Surrogate-model predictions

| Compound | Space group | System | Theory | Remark | Result |
|---|---|---|---|---|---|
| InGaZnO4 | P2/m | Ta on Ga's site next to interstitial F, an ordered alloy | ML-HSE06 | shallow levels aren't counted | transition level above valence band (+2/+1) 0.23 eV |
| wurtzite AlN | P63mc | Ca–K defect pair (CaAl–KAl) | ML-HSE06 | shallow levels aren't counted | transition level above valence band (0/-1) 1.35 eV |